# A fitted model's guesses

Pd(100) [Fm-3m] deposited on ZrSiO4(110) [I4_1/amd] by ML-r2SCAN+rVV10 with HSE06 band edges (remark: this method failed a lab check) -> barrier height Φ_Bn 2.33 eV
FeRh(100) [Pm-3m] deposited on RbNdS2(10-14) [R-3m] by ML-r2SCAN+rVV10 with HSE06 band edges (remark: this method failed a lab check; 4f levels left out) -> barrier height Φ_Bn 0.63 eV
Na(100) [Im-3m] deposited on P2S5(100) [Pnma] by ML-r2SCAN+rVV10 with HSE06 band edges (remark: this method failed a lab check) -> barrier height Φ_Bn 0.70 eV
Al(111) [Fm-3m] deposited on GdScO3(100) [Pnma] by ML-r2SCAN+rVV10 with HSE06 band edges (remark: this method failed a lab check; 4f levels left out) -> barrier height Φ_Bn 2.01 eV
Sb2Te(0001) [P-3m1] deposited on CdSiAs2(110) [I-42d] by ML-r2SCAN+rVV10 with HSE06 band edges (remark: this method failed a lab check) -> barrier height Φ_Bn 0.84 eV
P213 PtAl(100) on I41/a HfGeO4(001) by ML-r2SCAN+rVV10 with HSE06 band edges (remark: this method failed a lab check) -> barrier height Φ_Bn 1.51 eV
YIr2(110) [Fd-3m] deposited on PdF4(100) [Fdd2] by ML-r2SCAN+rVV10 with HSE06 band edges (remark: this method failed a lab check) -> barrier height Φ_Bn 0.90 eV
Im-3m Fe(110) on P42/nmc ZrO2(100) by ML-r2SCAN+rVV10 with HSE06 band edges (remark: this method failed a lab check) -> barrier height Φ_Bn 1.40 eV
Ni2Ge(001) [Pnma] deposited on ScPtSb(110) [F-43m] by ML-r2SCAN+rVV10 with HSE06 band edges (remark: this method failed a lab check) -> barrier height Φ_Bn 0.84 eV
Ni3C(01-12) [R-3c] deposited on V2O5(001) [P2_1/m] by ML-r2SCAN+rVV10 with HSE06 band edges (remark: this method failed a lab check) -> barrier height Φ_Bn 0.30 eV
ZrNi3(0001) [P6_3/mmc] deposited on MoSe2(0001) [P6_3/mmc] by ML-r2SCAN+rVV10 with HSE06 band edges (remark: this method failed a lab check) -> barrier height Φ_Bn 0.55 eV
TiRu(111) [Pm-3m] deposited on InSe(0001) [P6_3/mmc] by ML-r2SCAN+rVV10 with HSE06 band edges (remark: this method failed a lab check) -> barrier height Φ_Bn 0.53 eV
ZrH2(101) [I4/mmm] deposited on SiB3(110) [Imma] by ML-r2SCAN+rVV10 with HSE06 band edges (remark: this method failed a lab check) -> barrier height Φ_Bn 0.84 eV
Co2MnSi(110) [Fm-3m] deposited on La2Te3(001) [Fddd] by ML-r2SCAN+rVV10 with HSE06 band edges (remark: this method failed a lab check) -> barrier height Φ_Bn 0.13 eV
P42/n Zr3Si(110) on P-3m1 MgCl2(0001) by ML-r2SCAN+rVV10 with HSE06 band edges (remark: this method failed a lab check) -> barrier height Φ_Bn 0.99 eV
CrB(010) [Cmcm] deposited on Sr4As2O(001) [I4/mmm] by ML-r2SCAN+rVV10 with HSE06 band edges (remark: this method failed a lab check) -> barrier height Φ_Bn 0.21 eV
CrO2(110) [P4_2/mnm] deposited on HfS3(001) [P2_1/m] by ML-r2SCAN+rVV10 with HSE06 band edges (remark: this method failed a lab check) -> barrier height Φ_Bn 1.35 eV
Co(10-10) [P6_3/mmc] deposited on GaN(11-20) [P6_3mc] by ML-r2SCAN+rVV10 with HSE06 band edges (remark: this method failed a lab check) -> barrier height Φ_Bn 1.21 eV
YbPd(111) [Pm-3m] deposited on SnC(110) [F-43m] by ML-r2SCAN+rVV10 with HSE06 band edges (remark: this method failed a lab check) -> barrier height Φ_Bn 0.06 eV
Sr2Nb5O9(001) [P4/mmm] deposited on CaI2(0001) [P-3m1] by ML-r2SCAN+rVV10 with HSE06 band edges (remark: this method failed a lab check) -> barrier height Φ_Bn 0.24 eV
Pt3Te4(0001) [R-3m] deposited on SiC(110) [F-43m] by ML-r2SCAN+rVV10 with HSE06 band edges (remark: this method failed a lab check) -> barrier height Φ_Bn 0.59 eV
Pd3Sn(100) [Pm-3m] deposited on Li3As(10-11) [P6_3/mmc] by ML-r2SCAN+rVV10 with HSE06 band edges (remark: this method failed a lab check) -> barrier height Φ_Bn 0.24 eV
Al(111) [Fm-3m] deposited on ZrSe3(001) [P2_1/m] by ML-r2SCAN+rVV10 with HSE06 band edges (remark: this method failed a lab check) -> barrier height Φ_Bn 0.26 eV
TiAlN2(001) [P4/mmm] [rock salt (100)] deposited on BaHI(001) [P4/nmm] by ML-r2SCAN+rVV10 with HSE06 band edges (remark: this method failed a lab check) -> barrier height Φ_Bn 0.05 eV